compound & space group & system & functional & remark & result \\
\hline
Y₂ScN₃ & P-3m1 & Hᵢ & an ML model of the study of a defect (r2SCAN, against HSE06's band edges) & further charges may be stable & defect's formation energy in mid-gap, under the growth that favours it 0.45 eV \\
Ag₅In₁₇Br₂₈ & P1 & - & ML-HSE06 & - & estimated band gap 2.23 eV \\
RuB₂ on AlGaSb₂(110) & - & - & ML-r2SCAN with HSE06 band edges & this method failed a lab check & electron barrier 0.32 eV \\
Y8AlGaP6 & P2/c & - & ML-r2SCAN & - & energy of formation -1.51 eV/atom \\
Si₃Bi gate electrode on amorphous HfO₂ & - & - & ML-r2SCAN & a learned potential made the glass & unrelaxed work of separation 1.12 J/m² \\
amorphous P65N26C9 at 1.911 g/cm³ & - & - & ML-r2SCAN+rVV10 & a learned potential made the glass & formation energy -0.01 eV/atom \\
amorphous SiO2/HfO2 with an oxide layer of 50% Ge and 50% Y & - & - & ML-r2SCAN & a learned potential made the glass; this method failed a lab check; the HfO2 is largely crystalline & threshold shift -0.190 V \\
Hf2Ni3CuAl2 & P3m1 & - & ML-r2SCAN & - & shear modulus 86 GPa \\